Estimated by a model fitted to DFT

compound  space group  case  functional  remark  result
wurtzite GaN  -  complex of indium on the gallium site and a gallium vacancy  ML-HSE06  shallow levels aren't counted  transition level for -2/-3 relative to the VBM 2.25 eV
rutile SnO2  -  In_Sn-Mg_Sn complex  estimated HSE06  shallow levels aren't counted  transition level above valence band (-1/-2) 1.52 eV
monoclinic HfO2  P21/c  Fe_i interstitial beside a Fe atom at an interstitial site  ML-HSE06  shallow levels aren't counted  ε(+1/0) − E_V 3.59 eV
zinc-blende SiC  -  B replacing a C atom next to a Mn_i interstitial  ML-estimated HSE06  shallow levels aren't counted  ε(+1/0) above the valence band maximum 1.78 eV
h-BN  -  interstitial Cr next to interstitial Cr  ML-HSE06  shallow levels aren't counted  transition level above valence band (+2/+1) 2.43 eV
orthorhombic Si2N2O  -  N_i-Si_i pair  ML-predicted HSE06  shallow levels aren't counted  -1/-2 ionization level above the VBM 5.48 eV
bixbyite Y2O3  -  S on the O site paired with a Na atom at an interstitial site  ML-HSE06  shallow levels aren't counted  +1/0 thermodynamic level (from VBM) 5.24 eV
zinc-blende GaAs  -  Na at a site normally held by Ga as a nearest neighbour of N on the As sublattice  estimated HSE06  shallow levels aren't counted  0/-1 thermodynamic level (from VBM) 0.1 eV
α-Al2O3  -  C_Al-Re_Al complex  estimated HSE06  shallow levels aren't counted  thermodynamic +2/+1 level above the valence band 3.9 eV
α-quartz SiO2  -  Zn on the Si sublattice and the Ca-on-Si substitution on neighbouring sites  estimated HSE06  shallow levels aren't counted  thermodynamic charge transition level (+1/0) from the valence band 0.95 eV
zinc-blende SiGe  -  complex of the Si monovacancy and an extra Cu atom between lattice sites at nearest-neighbour separation, an ordered alloy  estimated HSE06  shallow levels aren't counted  energy of the 0/-1 transition above the valence band top 0.45 eV
wurtzite AlN  -  P occupying one N site and substitutional Sn on the Al site on neighbouring sites  estimated HSE06  shallow levels aren't counted  location of ε(+2/+1) above the valence band edge 0.24 eV
2H-MoS2  P63/mmc  nearest-neighbor pair of Li at a Mo site and an As atom occupying a Mo site  ML-estimated HSE06  shallow levels aren't counted  0/-1 ionization level above the VBM 0.36 eV
diamond cubic Si  Fd-3m  Pd_Si substitution next to a N interstitial  estimated HSE06  shallow levels aren't counted  ε(+1/0) − E_V 0.38 eV
c-In2O3  -  nearest-neighbour pair of the Nb-on-In substitution and C on the In sublattice  ML-HSE06  shallow levels aren't counted  ε(+2/+1) referenced to the valence band edge 2.53 eV